Approximate values from a learned model:

ML-r2SCAN+rVV10 with HSE06 band edges run on ZnMoTeO6 [#18], N_Te center, under the most favorable growth conditions for the defect (remark: further charges may be stable) finished: defect formation energy at mid-gap = 3.73 eV
ML-r2SCAN+rVV10 run on Hf(10-10)/single-layer PdSe2 finished: unrelaxed W_sep = 6.21 J/m2
ML-r2SCAN, averaged at 300 K, over all directions run on CaPbO3 [#62] finished: avg. m_h* = 1.77 m_0
ML-r2SCAN+rVV10 with HSE06 band edges run on Pm-3m YZn(111) on C2/m Zn2V2O7(110) (remark: this method failed a lab check) finished: electron injection barrier = 0.23 eV